Estimates for ideal, clean interfaces

## rhombohedral CuAlO₂(011̄2) on an InGaN₂(100) [wurtzite (11-20)] substrate
ML-r2SCAN+rVV10 results
ideal work of separation (W_sep): 1.4 J m⁻²

## MgIn₂S₄(100) on an AlP(100) substrate
ML-r2SCAN+rVV10 results
ideal work of separation (W_sep): 2.2 J m⁻²

## CuInTe₂(103) on an Ar(111) substrate
ML-r2SCAN+rVV10 results
ideal work of separation (W_sep): 0.1 J m⁻²

## Ba(110) on HfGeO4(001) (scheelite structure)
ML-r2SCAN+rVV10 results
remark: this method failed a lab check: a work of adhesion's change between two substrates
separation work: 2.5 J m⁻²

## TaIr₃(100) on a FeP₂(101) substrate
ML-r2SCAN+rVV10 results
remark: this method failed a lab check: work of separation
ideal work of separation (W_sep): 5.1 J m⁻²

## Cmcm La3TaO7(001) on P-4m2 AlGaAs2(001) [zincblende (100)]
ML-r2SCAN+rVV10 results
ideal work of separation (W_sep): 1.3 J m⁻²

## TaSi₂(0001) on a TbMg(111) substrate
ML-r2SCAN+rVV10 results
ideal work of separation (W_sep): 2.7 J m⁻²

## TaNi₂(001) on a TiRu(110) substrate
ML-r2SCAN+rVV10 results
ideal work of separation (W_sep): 4.5 J m⁻²

## TiB(210) (FeB type)–CuPd(110) interface
ML-r2SCAN+rVV10 results
remark: this method has passed no lab check, and failed one on pairs that react
separation work: 4.1 J m⁻²

## Si₃Ge(210) [diamond structure (310)] on an AgLaOS(001) substrate
ML-r2SCAN+rVV10 results
ideal work of separation (W_sep): 1.6 J m⁻²

## P-421c Pd4Se(100) on Pm-3m TiIr3(100)
ML-r2SCAN+rVV10 results
ideal work of separation (W_sep): 5.2 J m⁻²

## Ir₃Ge₇(110) on a CdAs₂(110) substrate
ML-r2SCAN+rVV10 results
remark: this method failed a lab check: work of separation
ideal work of separation (W_sep): 1.2 J m⁻²

## TiTe₂(0001) on a Pt(111) substrate
ML-r2SCAN+rVV10 results
ideal work of separation (W_sep): 1.5 J m⁻²

## Ir(111) on a Si(100) substrate
ML-r2SCAN+rVV10 results
remark: this method failed a lab check: work of separation
ideal work of separation (W_sep): 4 J m⁻²

## RuO₂(110) on a BeO₂H₂(001) substrate
ML-r2SCAN+rVV10 results
remark: this method failed a lab check: work of separation
ideal work of separation (W_sep): 1 J m⁻²

## ThCu₂P₂(0001) on a TlInSe₂(100) substrate
ML-r2SCAN+rVV10 results
ideal work of separation (W_sep): 0.6 J m⁻²

## Sr₂TiO₄(001) on an AlN(101̄0) substrate
ML-r2SCAN+rVV10 results
ideal work of separation (W_sep): 1.4 J m⁻²

## Cu₂GeTe₃(010) on a cubic C(110) substrate
ML-r2SCAN+rVV10 results
remark: this method failed a lab check: work of separation
ideal work of separation (W_sep): 1.9 J m⁻²

## Ho(101̄1) on a NaAlF₄(010) substrate
ML-r2SCAN+rVV10 results
remark: this method failed a lab check: work of separation
ideal work of separation (W_sep): 0.5 J m⁻²

## R-3m KLaS2(10-14) on Pm-3m BaZrO3(100)
ML-r2SCAN+rVV10 results
ideal work of separation (W_sep): 1.7 J m⁻²

## Mo₃Si(100) on a CuSe₂(001) substrate
ML-r2SCAN+rVV10 results
ideal work of separation (W_sep): 3.2 J m⁻²

## Pm-3m NbO(100) on I4/mmm SrGa4(112)
ML-r2SCAN+rVV10 results
ideal work of separation (W_sep): 2.9 J m⁻²

## Pm-3m CoAl(100) on Cmcm NiB(111)
ML-r2SCAN+rVV10 results
ideal work of separation (W_sep): 5.6 J m⁻²

## Ir(100) on an AgAlSe₂(110) substrate
ML-r2SCAN+rVV10 results
remark: this method failed a lab check: work of separation
ideal work of separation (W_sep): 2.7 J m⁻²

## Al(100) on a CeO₂(110) substrate
ML-r2SCAN+rVV10 results
remark: this method failed a lab check: work of separation
ideal work of separation (W_sep): 1.5 J m⁻²

## LuRh₂(100) on a BaO₂(001) substrate
ML-r2SCAN+rVV10 results
remark: this method failed a lab check: work of separation
ideal work of separation (W_sep): 3.1 J m⁻²

## MoSi₂(001) on a GeF₂(011) substrate
ML-r2SCAN+rVV10 results
remark: this method failed a lab check: work of separation
ideal work of separation (W_sep): 1 J m⁻²

## Fd-3m LuRh2(110) on Im-3m Nb(110)
ML-r2SCAN+rVV10 results
ideal work of separation (W_sep): 4.6 J m⁻²

## Ti₃Se₄(101̄0) on a SmRh(100) substrate
ML-r2SCAN+rVV10 results
ideal work of separation (W_sep): 2.4 J m⁻²

## LiTaO₃(101̄0) (lithium niobate type)–Pt₃Sn(111) interface
ML-r2SCAN+rVV10 results
remark: this method failed a lab check: a work of adhesion's change between two substrates
separation work: 1 J m⁻²

## VTc(100) on a FePt(101) substrate
ML-r2SCAN+rVV10 results
ideal work of separation (W_sep): 4.7 J m⁻²

## Im-3m Ra(110) on Fdd2 Y3Ge5(010)
ML-r2SCAN+rVV10 results
ideal work of separation (W_sep): 1.2 J m⁻²